# Machine-learning estimates for materials that may not exist (not simulated directly)

According to ML-GGA-PBEsol, the (0001) face of hexagonal LuHPo (P$\bar{6}$m2, #187) has a surface energy per unit area of 0.7 J/m². According to ML-r2SCAN meta-GGA, tetragonal beryllium scandium phosphide Be$_4$ScP$_4$ (I4/m, #87) has a ΔE$_f$ of -0.5 eV atom⁻¹. At the ML-r²SCAN+U level, the (001) face of tetragonal zinc aluminate (P4$_1$22, #91) (from the bulk band edges) shows an IP of 6.7 eV. At the ML model of the study of adsorption in HSE06+D4 (starting from r²SCAN+rVV10's structures) level, the (001) face of monoclinic indium hafnium oxide In$_2$HfO$_5$ (C2/c, #15) shows an adsorption energy E$_{ads}$ of CO calculated using HSE06 with the D4 dispersion correction of -0.6 eV. According to ML-r²SCAN+rVV10, rhombohedral magnesium hafnium nitride MgHfN$_2$ (R$\bar{3}$m, #166) has a ΔE$_f$ of -1.7 eV atom⁻¹. According to ML-r²SCAN+rVV10, Pd$_5$B$_2$(100) (C2/c) on top of Ca$_3$BN$_3$(110) (P4/mmm) (remark: this method failed a lab check) has an ideal work of separation (W$_{sep}$) of 1.8 J/m². According to ML-r2SCAN meta-GGA, a neutral N vacancy defect in tetragonal scandium hafnium nitride ScHfN$_2$ (P4/mmm, #123) (N-rich limit) has a ΔE$_f$ of 4.4 eV. At the ML-HSE06 hybrid DFT level, triclinic rubidium aluminum hydride RbAlH$_2$ (P1, #1) shows an ion-clamped dielectric constant of 4.2. At the ML-r²SCAN+rVV10 level, CdIn2Te3Se (P1) shows a K$_0$ of 29 GPa. At the ML-RPBE level, the (001) face of tetragonal Ca-Ag-Ga compound CaAgGa$_2$ (P4/nmm, #129) shows a DFT-RPBE CO adsorption energy of -0.5 eV. At the ML model of the study of a defect (r²SCAN, against HSE06's band edges) level, a Cd interstitial defect in tetragonal copper mercury aluminum selenide CuHg$_2$AlSe$_4$ (I$\bar{4}$, #82) (remark: further charges may be stable) shows an E$_{form}$ (mid-gap Fermi level, growth conditions favoring the defect) of 1.4 eV. At the ML-r2SCAN meta-GGA level, trigonal Cu$_3$MnSiTe$_4$S$_2$ (P$\bar{3}$m1, #164) shows an estimated bandgap energy of 0.0 eV.